# Estimates from a network trained on simulations (not calculations)

Crystal, Space group, Method, L* value
CaZn2Ga2, "I4/mmm, no. 139", ML-DFT-r2SCAN, 78.4
Zr3Ru, "P4/mmm, no. 123", ML-DFT-r2SCAN, 79.5
IrSr4, "R-3m, no. 166", ML-r2SCAN+rVV10, 74.0
Ba3Ca9Sn28Au8, "Cmmm, no. 65", ML-DFT-r2SCAN, 80.4
VPd2Cu, "Pmmm, no. 47", ML-DFT-r2SCAN, 82.5
LaAu2Bi2, I4/mmm, ML-DFT-r2SCAN, 80.7
La6GaBi, "P4/mmm, no. 123", ML-DFT-r2SCAN, 83.5
Ba3Tm2Mg2BeBiSe3, Amm2, ML-r2SCAN+rVV10, 63.5
Hf4CuZn, "P4/mmm, no. 123", ML-DFT-r2SCAN, 76.8
NiVBi, "P4/nmm, no. 129", ML-DFT-r2SCAN, 79.9
Ti3CSe, "Cmcm, no. 63", ML-DFT-r2SCAN, 76.3
Mg2Ir4In2B, "I4/mmm, no. 139", ML-DFT-r2SCAN, 74.6